Crystal & Space group & Case & Method & Remark & Result \\
\hline
BaSr(O2)2 & P4/mmm & (111) surface & ML-DFT (r2SCAN) & - & surface energy σ 0.47 J/m2 \\
V$_{4}$Sc$_{2}$KSi$_{8}$O$_{24}$ & C2/m, monoclinic & - & ML-DFT (PBEsol) & - & formation enthalpy -2.75 eV per atom \\
Y2Te & P4/nmm & - & ML-DFT (PBEsol) & - & compression modulus 62 GPa \\
amorphous SiO$_{2}$/HfO$_{2}$ with a mixed-oxide dipole layer (75% Ti, 25% B) & - & - & ML-DFT (r2SCAN) & a learned potential made the glass; this method failed a lab check; the HfO2 is largely crystalline & Vth change -0.097 V \\
Ru(10$\bar{1}$1)/1L phosphorene contact & - & - & ML-r²SCAN+rVV10 with HSE06 band edges & this method failed a lab check & Schottky barrier height for electrons 0.55 eV \\
alpha-Ge$_{3}$N$_{4}$ & - & Sn$_{\mathrm{Ge}}$ & an ML model of the study of a defect (r²SCAN, against HSE06's band edges, with one trapped carrier's self-interaction removed) & further charges may be stable & defect formation enthalpy at mid-gap E$_{F}$ under the growth conditions most favourable to the defect 1.15 eV \\
RhRuPd$_{14}$Al$_{28}$Sc$_{9}$Y$_{7}$ & P2/m, monoclinic & - & ML-DFT (r2SCAN) & - & estimated band-gap energy 0.00 eV \\
barium silver gold fluoride (BaAg$_{7}$Au$_{8}$F$_{32}$) & I422, tetragonal & - & ML-PBE0 & - & estimated band-gap energy 0.16 eV \\
In$_{3}$Y$_{9}$CO$_{16}$ & P6$_{3}$, hexagonal & H$_{\mathrm{i}}$, growth conditions giving the lowest defect formation energy & ML-r²SCAN with HSE06 band edges & further charges may be stable & energy of defect formation with the Fermi level at the gap centre 0.30 eV \\
ScLiPO$_{4}$ & P4$_{1}$22, tetragonal & Vac$_{\mathrm{O}}$[0], O-rich conditions & ML-DFT (r2SCAN) & - & formation energy E$_{f}$ 5.03 eV \\
NiPd2Si & Fm-3m & - & ML-DFT (r2SCAN) & - & estimated band-gap energy 0.00 eV \\
Ba3Os & Pnma & (101) surface & ML-DFT (r2SCAN) & - & surface energy σ 0.31 J/m2 \\
BiLu$_{0.75}$Al$_{0.25}$O$_{3}$/LaInO$_{3}$ heterojunction (substrate: BaTiO$_{3}$(001)) & - & - & an ML model of a dielectric-dependent hybrid + SOC & this method failed a lab check & valence-band edge of BiAl$_{0.25}$Lu$_{0.75}$O$_{3}$ above that of LaInO$_{3}$ 0.84 eV \\
magnesium zinc oxide (MgZnO$_{2}$) & Pnma, orthorhombic & - & ML-DFT (r2SCAN) & - & ε(0) 12.7 \\
CuAs$_{2}$F$_{8}$ & C2/m, monoclinic & - & ML-r²SCAN+U & - & estimated band-gap energy 2.63 eV \\
barium strontium zirconium oxide (Ba$_{9}$Sr$_{3}$Zr$_{4}$O$_{20}$) & C2/m, monoclinic & - & ML-DFT (r2SCAN) & - & estimated band-gap energy 3.51 eV \\
NiBF$_{5}$ & P4/n, tetragonal & at a temperature of 300 K & ML-DFT (r2SCAN) & - & isotopically pure κ$_{ph}$ 3.9 W/m-K \\
Pmmn Cu3Sn(021) on Pm-3m Ca3SnO(100) & - & - & ML-r²SCAN+rVV10 & this method failed a lab check & work of separation 1.33 J/m2 \\
Cd3Zr on amorphous HfO2 & - & - & ML-DFT (r2SCAN) & a learned potential made the glass & unrelaxed work of separation 1.34 J/m2 \\
Nb(100)/1L HfS$_{2}$ contact & - & - & ML-r²SCAN+rVV10 & - & unrelaxed work of separation W$_{sep}$ 2.96 J/m2 \\
SnWO$_{4}$(010)/Ge(100) & - & - & ML-r²SCAN+rVV10 & this method failed a lab check & work of separation 0.73 J/m2 \\
barium chromium telluride (BaCr$_{2}$Te$_{4}$) & Pmmn, orthorhombic & - & ML-hybrid DFT (HSE06) & - & estimated band-gap energy 0.61 eV \\
BaMg(CO3)2 & R-3c & Al on Mg's site & ML-r²SCAN with HSE06 band edges & further charges may be stable & donor level (+1/0) above E$_{v}$ 5.10 eV \\
cesium potassium technetium oxide (CsK$_{2}$TcO$_{4}$) & I$\bar{4}$2m, tetragonal & - & ML-hybrid DFT (HSE06) & - & estimated band-gap energy 2.54 eV \\